About these data: all values are estimated by a machine-learned model of the named method and are neither calculated nor measured. Some random noise has been added.

Surrogate r²SCAN+rVV10 | Pd (001) on PdCoO2 (01-12) (delafossite type) with 4.4 atoms of N per square nanometre between them (remark: this method has passed no lab check, and failed one on pairs that react) | film-substrate work of separation (including relaxation, with the impurity remaining on the surface where it is more stable) | 1.6 J/m^2
As for NiAl (110) bonded to Li2O (110) (antifluorite type) with 9.1 atoms of N per square nanometre in between (remark: this method failed a lab check: a work of adhesion's change between two substrates), the relaxed work of separation (cost per unit area of detaching the film, with the impurity on the more favourable face) with surrogate r²SCAN+rVV10 comes out at 2.0 J/m^2.
For the work of separation after relaxation for an interface holding 1/4 ML of Cl between TiN (001) and CaF2 (110) (fluorite type) (remark: this method failed a lab check: a work of adhesion's change between two substrates), the surrogate r²SCAN+rVV10 value is 0.6 J/m^2.
In the surrogate r²SCAN+rVV10 description of the Sb (0001)/La2SiO5 (100) (X1 oxyorthosilicate type) interface with Ti at a coverage of 2.33 ML (remark: this method failed a lab check: a work of adhesion's change between two substrates), the separation energy per unit area (after relaxation, impurity kept on the side that minimizes the energy) is 0.37 J/m^2.
Applied to Au (111) in contact with NbC (110) (rock salt type) across an interface containing Mg at 12.1 atoms per nm² (remark: this method has passed no lab check, and failed one on pairs that react), surrogate r²SCAN+rVV10 gives the relaxed separation work (lower of the values for leaving the impurity on the film or on the substrate) as 3.5 J/m^2.
The surrogate r²SCAN value of the relaxed interfacial work of separation for the Au (001)-on-C-terminated WC (0001) (tungsten carbide type) interface carrying Cl at 1.09 monolayer coverage (remark: not checked against measurements) is about 0.2 J/m^2.
Surrogate r²SCAN+rVV10 impurity-modified work of separation for W (110) on SrO-terminated SrTiO3 (001) (cubic perovskite type) with 1.3e15 atoms/cm² of O where the two meet (remark: this method failed a lab check: a work of adhesion's change between two substrates): 1.0 J/m^2.
